Neural-network predictions for materials that may not exist (not simulated directly):

the TaSe2/1L PtSe2 contact was studied in ML-r²SCAN+rVV10, where its W_ad (unrelaxed) equals 0.30 J/m².

the Ti3C2Cl2/1L HfSe2 contact was studied in ML-r²SCAN+rVV10, where its W_ad (unrelaxed) equals 0.24 J/m².

the Ti3C2Cl2/1L SnSe contact was studied in ML-r²SCAN+rVV10, where its W_ad (unrelaxed) equals 0.28 J/m².

Within ML-r²SCAN+rVV10, the TiN (100)/1L MoSe2 contact is found to have a W_ad (unrelaxed) of 0.73 J/m².

the Cd (10-10)/1L Bi2Te3 contact was studied in ML-r²SCAN+rVV10, where its W_ad (unrelaxed) equals 0.44 J/m².

the ZrC (100)/1L InSe contact was studied in ML-r²SCAN+rVV10, where its W_ad (unrelaxed) equals 0.48 J/m².

the VS2/1L ZrS3 contact was studied in ML-r²SCAN+rVV10, where its W_ad (unrelaxed) equals 0.29 J/m².

the Bi (01-12)/1L MoSi2N4 contact was studied in ML-r²SCAN+rVV10, where its W_ad (unrelaxed) equals 0.29 J/m².